1. Ba₂(MoO₄)(TeO₃)₂(111̄) (C2/c), from the bulk band edges: ML-r²SCAN ionization energy 6.28 eV
2. Fe₃GaO₆(110) (Pna2₁), from the bulk band edges: ML-HSE06 ionization energy 7.63 eV
3. monoclinic ZnWO₄(011), from the bulk band edges: ML-r2SCAN+U ionization energy 7.17 eV
4. Cd₂GeAs₄(101) (Pnma), from the bulk band edges: ML-HSE06 ionization energy 4.62 eV
5. AgInTeS(010) (Cc), from the bulk band edges: ML-HSE06 ionization energy 5.82 eV
6. Y₂SrO₄(100) (Cmce), from the bulk band edges: ML-HSE06 ionization energy 5.75 eV
7. AgGaTeSe(112) (I2₁2₁2₁), from the bulk band edges: ML-HSE06 ionization energy 5.72 eV
8. Sn₂SiS₄(110) (Cm), from the bulk band edges: ML-r²SCAN ionization energy 5.22 eV
9. Ga₅Co₂O₁₂(0001) (P6₃/m), from the bulk band edges: ML-r2SCAN+U ionization energy 7.35 eV
10. Ba₄Sr₂Ge₃P₆(110) (P4̄m2), from the bulk band edges: ML-r2SCAN+rVV10 ionization energy 3.34 eV
11. TlCrF4 (P21/c), (100) surface, from the bulk band edges: ML-HSE06 ionization energy 6.39 eV
12. Ag₂PdF₆(011̄2) (R3̄), from the bulk band edges: ML-HSE06 ionization energy 8.97 eV
13. CuCaF₄(101) (C2/c), from the bulk band edges: ML-r²SCAN ionization energy 7.12 eV
14. CdSiSe3 (C2/c), (100) surface, from the bulk band edges: ML-r²SCAN ionization energy 5.87 eV
15. Bi6SnTe10 (R-3m), (0001) surface, from the bulk band edges: ML-HSE06 ionization energy 5.21 eV
16. VCo(SeO₃)₂(011̄) (P1), from the bulk band edges: ML-r2SCAN+U ionization energy 6.12 eV
17. NaTl₃(SeO₃)₂(0001) (P3̄m1), from the bulk band edges: ML-HSE06 ionization energy 5.63 eV
18. Ba2As2O7 (C2/m), (010) surface, from the bulk band edges: ML-HSE06 ionization energy 6.11 eV
19. Ba2TaMoN5 (Cmc21), (010) surface, from the bulk band edges: ML-r²SCAN ionization energy 5.20 eV
20. Sc₃WO₆(011̄5) (R3), from the bulk band edges: ML-r2SCAN+U ionization energy 4.50 eV
21. KNaTiO₃(101) (C2/c), from the bulk band edges: ML-HSE06 ionization energy 6.08 eV
22. Ca₃GaAs₃(001) (Pnma), from the bulk band edges: ML-HSE06 ionization energy 2.86 eV
23. Sb2TeO2 (R-3m), (01-15) surface, from the bulk band edges: ML-r2SCAN+rVV10 ionization energy 4.40 eV
24. BaMnSc₂S₅(110) (Pbam), from the bulk band edges: ML-r2SCAN+rVV10 ionization energy 4.88 eV